ML estimates for known or invented materials:

We ran ML-HSE on Al$_3$ReO$_8$ (P2$_1$/c, monoclinic) and found that its estimated band-gap energy is 2.4 eV.